Values estimated by a neural network for known or invented materials

At the ML-r²SCAN level, a neutral Ga vacancy in ZnGa2Se2S2 (space group C2) (Ga-rich) shows a defect formation energy of 4.55 eV.
According to ML-r²SCAN+rVV10 with HSE06 band edges, the rhombohedral Al2O3 (01-12)/trigonal AgScSe2 (0001) heterojunction has a valence band step from AgScSe2 to Al2O3 of -3.58 eV.
According to ML-r²SCAN, ordered Ba1.5Sr1.5Nd2Sm2O9 (space group P42/mmc, no. 131) has an effective hole mass of 2.41 m0.
According to ML-r²SCAN+rVV10 with HSE06 band edges, R-3m KPrO2(10-14) on F-43m SiGe(110) (remark: 4f levels left out) has a valence band step from SiGe to KPrO2 of -2.12 eV.
At the ML-r²SCAN level, Hf3SbAs2 (space group P63/mmc, no. 194) shows a ΔHf of -0.91 eV/atom.
At the ML model of a dielectric-dependent hybrid + SOC level, the BaxPb1−xHfO3 (x = 0.5)/KTaO3 heterojunction, pseudomorphic on BaHf0.25Ti0.75O3(001) (remark: this method failed a lab check) shows a valence band step from KTaO3 to Ba0.5Pb0.5HfO3 of 0.62 eV.
According to ML-r²SCAN, Ir7Cu5(201) surface (space group Cmmm, no. 65) has a surface energy γ of 2.04 J m-2.
At the ML-HSE06 level, Ti7Sc9C4N10 (space group C2/m, no. 12) shows an estimated E_gap of 0.00 eV.
At the ML-HSE06 + SOC level, the Si0.3125Ge0.65625Sn0.03125/AlxGa1−xP (x = 0.6875) heterojunction, pseudomorphic on GaAs(001) (remark: this method failed a lab check) shows a conduction band step from Si0.3125Ge0.65625Sn0.03125 to Al0.6875Ga0.3125P of -0.25 eV.
At the ML-r²SCAN level, lanthanum dialuminide (space group Imma, no. 74) shows an electrical resistivity at 300 K of 51 μΩ cm.
According to ML-r²SCAN+rVV10, bilayer CrGeTe3 (remark: this method failed a lab check) has a work of separation W_sep of 0.286 J m-2.
According to ML-r²SCAN, Ba4Ge11O26 (space group P1, no. 1) (remark: without LO-TO splitting) has a highest Γ-point phonon frequency of 905 cm^-1.
At the ML-r²SCAN and HSE06 level, YCN2F (space group P21/m, no. 11) shows an ε_inf of 3.69.
According to ML-r²SCAN, a-Co0.79Ta0.18Ga0.03 (remark: a learned potential made the glass; the modulus is about 15% above a fully relaxed glass's) has a Young's modulus of 166 GPa.
According to ML-r²SCAN, K4SrCaGe2O8 (space group Pmm2) has an electron band mass of 0.46 m0.
At the ML-r²SCAN level, IrTi4Mg4C3O20 (space group P3m1, no. 156) shows an estimated E_gap of 0.30 eV.
According to ML-r²SCAN+U and HSE06, ZnMn3K8Cl8F8 (space group I4/mmm, no. 139) has an εs of 8.4.
According to ML-r²SCAN, amorphous Sb71Al15Sn14 oxide (remark: a learned potential made the glass) has a static dielectric constant of 13.7.
At the ML-HSE06 level, N on O's site in Sr2Bi2O5 (space group P21/m) (remark: further charges may be stable) shows a (0/-) level relative to the valence band maximum of 1.54 eV.
At the ML-r²SCAN level, Mg2Cu2Ca3Sb4(10-12) surface (space group P-3m1, no. 164) shows an ionization potential of 3.74 eV.
According to ML-r²SCAN, Ni3Zr2P3(101) surface (space group Pnma, no. 62) has a workfunction of 4.10 eV.
According to ML-r²SCAN, a neutral Mn vacancy in Mn (space group Im-3m) (Mn-rich) has a defect formation energy of 1.54 eV.
At the ML-HSE06 level, TmRbO2 (space group R-3m, no. 166) shows an ε_inf of 3.33.
At the ML-r²SCAN+rVV10 level, KRb2BiBr6 (space group R3) shows an estimated E_gap of 4.01 eV.
According to ML-r²SCAN, Zr2AuIr3Ga4 (space group P-4m2) has an incompressibility of 173 GPa.
At the ML-r²SCAN+rVV10 with HSE06 band edges level, fcc Pt (110) deposited on trigonal SnS2 (0001), coincidence cell 2 (remark: this method failed a lab check) shows a Schottky barrier to the conduction band of 0.47 eV.
At the ML model of the study of a defect (r²SCAN, against HSE06's band edges) level, N_O in HfMgAg2O4 (space group P2/m, no. 10) (remark: further charges may be stable) shows a mid-gap defect formation energy in the most favourable chemical-potential limit of 4.41 eV.
According to ML-r²SCAN, Pd9Ag2Au (space group P4/mmm) has an estimated E_gap of 0.00 eV.
At the ML-r²SCAN+D3 level, melt-quenched amorphous Ge0.31Si0.3Se0.39 (remark: a learned potential made the glass) shows a ΔE_form of -0.11 eV/atom.
According to ML-r²SCAN, without spin-orbit coupling, over all directions, In7Ge6B3O27 (space group Cmc21, no. 36) has an electron band mass of 0.31 m0.
At the ML-r²SCAN level, Sr2Mn4Co2Sb4Pd (space group P21/m) shows a Drude plasma energy ħΩ_p of 2.03 eV.
According to ML-r²SCAN+rVV10 with HSE06 band edges, the cubic CdSe (110)/cubic BaZrO3 (110) heterojunction, coincidence cell 2 has a valence band step from BaZrO3 to CdSe of 1.67 eV.